{"formula": "CsCrGaSbF12", "sg": "Cm", "case": "(010) surface, from the bulk band edges", "xc": "ML-r2SCAN+U", "ionization potential [eV]": 8.48}
{"formula": "Ag2ZnSiS4(010) [Pc] on a BaB2O4(11-20) [R3c] substrate", "xc": "ML-r2SCAN+rVV10 with HSE06 band edges", "valence-band edge of Ag2ZnSiS4 above that of BaB2O4 [eV]": 1.86}